- monoclinic Ni3Sn4 (001) contact on orthorhombic ZrO2 (100): ML-r2SCAN+rVV10 with HSE06 band edges (remark: this method failed a lab check) electron injection barrier 1.3 eV
- Ag3AsS4 in Pmn2_1, no. 31, substitutional P impurity at the S site (P_S): ML-HSE06 (remark: further charges may be stable) charge-state transition level (0/-) referenced to the VBM 0.9 eV
- CdV2O6 in C2/m, Cl on O's site, in the growth that favours it most: ML-r2SCAN with HSE06 band edges (remark: further charges may be stable) defect formation enthalpy with the Fermi energy at midgap 0.5 eV
- MgSnO2H2 in Pmma, no. 51: ML-r2SCAN shear modulus of elasticity 24 GPa